Calculated results with some random noise added

approximate HSE gives a Ga vacancy defect in monoclinic Ga2O3 (remark: the host may rearrange around v_Ga(-2); v_Ga can rearrange into a lower defect) a charge-state transition level (2-/3-) referenced to the VBM of 2.33 eV.

approximate HSE gives Ta substituting for Zr complexed with Mg substituting for Zr in monoclinic ZrO2 in #14 (remark: the host may rearrange around Mg_Zr–Ta_Zr(+2); the host may rearrange around Mg_Zr(+1)) a binding energy E_b for Mg_Zr[+] + Ta_Zr[+] ⇌ (Mg_Zr-Ta_Zr)[2+] (positive means attraction) of -0.53 eV.